Estimated by a model fitted to DFT

4H-SiC [P63mc], F occupying one C site adjacent to B at a site normally held by C by estimated HSE06 => complex binding energy for total charge 0 1 eV
beta-Ga2O3 [C2/m], B on Ga's site next to interstitial vanadium (V, which isn't a vacancy) by ML-HSE06 => complex binding energy ((B_Ga–vanadium_i) (q = +3) formed from B_Ga (q = 0) + vanadium_i (q = +3), positive if bound) 1.15 eV